As3ScZr2 (No. 12)
functional: ML-r2SCAN meta-GGA
interband ε2 (1.5 eV): 9.9

AlAu6In2Mg3 (No. 123)
functional: ML-r2SCAN meta-GGA
interband ε2 (1.5 eV): 34.5

PtIn8 (I4/mmm)
functional: ML-r2SCAN meta-GGA
interband ε2 (1.5 eV): 35.9

Al4CaNi8 (No. 139)
functional: ML-r2SCAN meta-GGA
interband ε2 (1.5 eV): 25.2